Output of a DFT surrogate for known or invented materials

With ML-r²SCAN+rVV10, we obtain for orthorhombic Ba3ZnGa in Cmcm, orthorhombic a dielectric loss factor ε″ at 633 nm wavelength of 13.3.